formula, symmetry, theory, "largest thin-film piezoelectric coefficient e31,f [C m⁻²]"
InGdBa2S5, "Cmc21, #36", ML-r²SCAN+rVV10 and r²SCAN, 0.272
HgSrGeS4, "Ama2, #40", ML-r²SCAN+rVV10 and r²SCAN, 0.259
CuAgSb2S4, "Pmc21, #26", ML-r²SCAN+rVV10 and r²SCAN, 0.47
InIr2Nb2Sb, "I-42d, #122", ML-r²SCAN, 1.17
TiCdLi2O4, "C222, #21", ML-r²SCAN, 0.55
ZnLi2GeBSe5, "Pc, #7", ML-r²SCAN, 0.155
Tb3InO6, Cmc21, ML-r²SCAN, 0.87
Ca2MgAs2, Amm2, ML-r²SCAN+rVV10 and r²SCAN, 0.63
Sn2Ni2TaY, "Pmn21, #31", ML-r²SCAN, 0.327
AcRbSeS, "R3m, #160", ML-r²SCAN+rVV10 and r²SCAN, 0.113
BeSe, R3m, ML-r²SCAN, 0.275
Ba2ZnMoN4, I-42m, ML-r²SCAN, 0.79
WBe3N4, "I-42m, #121", ML-r²SCAN, 0.294
PbMgAg2S4, "I-4, #82", ML-r²SCAN, 0.47
MoNiTeO6, "P21212, #18", ML-r²SCAN+U+rVV10 and HSE06, 0.287
defect chalcopyrite Al2HgS4, -, ML-r²SCAN, 0.39
FeBa3GeS7, "P63, #173", ML-r²SCAN, 0.57
SnSrSi3O9, "P-6c2, #188", ML-r²SCAN, 0.128
BiAl2As, "I-42d, #122", ML-r²SCAN+rVV10 and r²SCAN, 0.135
K3Sb3O12La2, "P31m, #157", ML-r²SCAN, 0.353
ordered Hg0.5Zn0.5SiP2, "I-4, #82", ML-r²SCAN, 0.140
HgAg2SiS4, "I-42m, #121", ML-r²SCAN, 0.60
BaGe2O5, "C2, #5", ML-r²SCAN, 0.54
BiAl3La4O12, "R32, #155", ML-r²SCAN, 1.12